Estimates, from a fitted model

For each compound: ML-estimated Debye temperature θ_D [kelvins]; ML-estimated thermal conductivity [W/mK]; ML-estimated polycrystalline Young's modulus [GPa]; ML-estimated bulk modulus [GPa]
Pr1.3Bi0.7Ru2O6.94 = 409 2.12 180 170
AlSiW = 484 16.5 310 190
MnIr2Ge = 249 16.7 170 240
Fe0.14Ni0.86 = 457 114 220 190
Ta5Sn2In = 248 8.1 180 160
Rh1.08Ge0.2Sb0.8 = 293 11.6 170 160
Au0.51Pt0.49Te2 = 187 1.48 68 52
WY = 219 21.7 110 100
Sm2Zn6Si3 = 384 9.5 150 80
MnGeAg = 251 8.4 90 77
Cs0.95Ni1.7112Co0.1488Se2 = 156 2.10 33 28
CePtGe3 = 254 13.8 120 100
Ag3As7 = 220 3.75 63 61
Al1.01Co0.495Pt0.0495Ni0.4455 = 510 33.7 220 170
VSn2Pd2 = 229 2.11 110 110
LuMgNi4 = 343 25.5 170 140